# Properties predicted by machine learning for possibly hypothetical materials (not simulated directly)

With ML-r²SCAN+rVV10, we obtain for a-Mg<sub>0.47</sub>Ga<sub>0.36</sub>Ge<sub>0.17</sub>O<sub>1.35</sub> (remark: a learned potential made the glass) an energy of formation of -2.34 eV per atom.
With ML-r²SCAN+rVV10, we obtain for amorphous Si79Ga11B10 oxide (remark: a learned potential made the glass) an energy of formation of -2.82 eV per atom.
Calculations on a-Al<sub>0.62</sub>Ta<sub>0.38</sub>O<sub>1.88</sub> with ML-r²SCAN+rVV10 (remark: a learned potential made the glass) yield an energy of formation of -3.12 eV per atom.
Calculations on a-Al<sub>0.5</sub>Ca<sub>0.32</sub>Si<sub>0.18</sub>O<sub>1.43</sub> with ML-r²SCAN+rVV10 (remark: a learned potential made the glass) yield an energy of formation of -3.25 eV per atom.
Calculations on amorphous Si51B26Ta23 oxynitride with 36% N with ML-r²SCAN+rVV10 (remark: a learned potential made the glass) yield an energy of formation of -2.14 eV per atom.
With ML-r²SCAN+rVV10, we obtain for amorphous Si51H49 at 2.062 g/cm³ (remark: a learned potential made the glass) an energy of formation of 0.21 eV per atom.
With ML-r²SCAN+rVV10, we obtain for glassy 56.8Al2O3-14.4Y2O3-19.8BaO-9Sc2O3 (mol%) (remark: a learned potential made the glass) an energy of formation of -3.40 eV per atom.
Calculations on a-Te<sub>0.49</sub>Se<sub>0.34</sub>As<sub>0.17</sub> with ML-r²SCAN+rVV10 (remark: a learned potential made the glass) yield an energy of formation of 0.08 eV per atom.
Calculations on amorphous Y53Zn37Ba10 oxide with ML-r²SCAN+rVV10 (remark: a learned potential made the glass) yield an energy of formation of -3.00 eV per atom.
With ML-r²SCAN+rVV10, we obtain for a-Bi<sub>0.4</sub>Ge<sub>0.28</sub>Nb<sub>0.24</sub>Hf<sub>0.08</sub>O<sub>1.92</sub> (remark: a learned potential made the glass) an energy of formation of -2.09 eV per atom.
With ML-r2SCAN, we obtain for Fe<sub>0.67</sub>Co<sub>0.18</sub>B<sub>0.08</sub>Zr<sub>0.07</sub> metallic glass (remark: a learned potential made the glass) an energy of formation of 0.05 eV per atom.
Calculations on Co<sub>0.67</sub>P<sub>0.26</sub>Si<sub>0.07</sub> metallic glass with ML-r2SCAN (remark: a learned potential made the glass) yield an energy of formation of -0.23 eV per atom.
With ML-r²SCAN+rVV10, we obtain for a-Se<sub>0.64</sub>Te<sub>0.22</sub>Ge<sub>0.14</sub> (remark: a learned potential made the glass) an energy of formation of -0.03 eV per atom.
With ML-r²SCAN+rVV10, we obtain for a-Si-C (17 at.% C, balance Si, ρ = 2.184 g/cm³) (remark: a learned potential made the glass) an energy of formation of 0.34 eV per atom.
With ML-r²SCAN+rVV10, we obtain for a-Si<sub>0.59</sub>Zr<sub>0.35</sub>Mg<sub>0.06</sub>O<sub>1.94</sub> (remark: a learned potential made the glass) an energy of formation of -3.18 eV per atom.
Calculations on glassy 59.2HfO2-21.8La2O3-19Al2O3 (mol%) with ML-r²SCAN+rVV10 (remark: a learned potential made the glass) yield an energy of formation of -3.64 eV per atom.
With ML-r²SCAN+rVV10, we obtain for amorphous Al40La38Zr13Sc9 oxide (remark: a learned potential made the glass) an energy of formation of -3.56 eV per atom.
Calculations on amorphous silicon aluminum yttrium oxynitride (Al/(Si+Al+Y) = 0.28, Y/(Si+Al+Y) = 0.11, N/(N+O) = 0.41) with ML-r²SCAN+rVV10 (remark: a learned potential made the glass) yield an energy of formation of -2.29 eV per atom.
With ML-r²SCAN+rVV10, we obtain for a-Te<sub>0.38</sub>Si<sub>0.37</sub>As<sub>0.25</sub> (remark: a learned potential made the glass) an energy of formation of 0.06 eV per atom.
Calculations on amorphous silicon-carbon-hydrogen (40 at.% Si, 35 at.% C and 25 at.% H, ρ = 2.617 g/cm³) with ML-r²SCAN+rVV10 (remark: a learned potential made the glass) yield an energy of formation of 0.06 eV per atom.
Calculations on amorphous Si63Cr29Mo8 oxide with ML-r²SCAN+rVV10 (remark: a learned potential made the glass) yield an energy of formation of -2.65 eV per atom.
Calculations on amorphous Al61Si39 oxynitride with 44% N with ML-r²SCAN+rVV10 (remark: a learned potential made the glass) yield an energy of formation of -2.23 eV per atom.
With ML-r²SCAN+rVV10, we obtain for amorphous Si74Fe26 oxide (remark: a learned potential made the glass) an energy of formation of -2.80 eV per atom.
With ML-r²SCAN+rVV10, we obtain for amorphous Zr54Sn40Al6 oxide (remark: a learned potential made the glass) an energy of formation of -2.85 eV per atom.
Calculations on amorphous silicon-nitrogen-hydrogen (79 at.% Si, 10 at.% N and 11 at.% H, ρ = 2.341 g/cm³) with ML-r²SCAN+rVV10 (remark: a learned potential made the glass) yield an energy of formation of 0.07 eV per atom.
With ML-r²SCAN+rVV10, we obtain for amorphous Sr71Si29 oxide (remark: a learned potential made the glass) an energy of formation of -3.21 eV per atom.
With ML-r²SCAN+rVV10, we obtain for a-In<sub>0.82</sub>Hf<sub>0.14</sub>Ga<sub>0.04</sub>O<sub>1.57</sub> (remark: a learned potential made the glass) an energy of formation of -2.10 eV per atom.
Calculations on a-Se<sub>0.77</sub>Hf<sub>0.23</sub> with ML-r²SCAN+rVV10 (remark: a learned potential made the glass) yield an energy of formation of -0.93 eV per atom.
Calculations on amorphous Sn75Ga18Zn7 oxide with ML-r²SCAN+rVV10 (remark: a learned potential made the glass) yield an energy of formation of -1.77 eV per atom.
With ML-r²SCAN+rVV10, we obtain for amorphous Pd36Nb35Hf16Al13 oxide (remark: a learned potential made the glass) an energy of formation of -2.52 eV per atom.
Calculations on amorphous B91Pb9 oxide with ML-r²SCAN+rVV10 (remark: a learned potential made the glass) yield an energy of formation of -2.47 eV per atom.
Calculations on amorphous yttrium aluminum oxynitride (Al/(Y+Al) = 0.18, N/(N+O) = 0.5) with ML-r²SCAN+rVV10 (remark: a learned potential made the glass) yield an energy of formation of -2.60 eV per atom.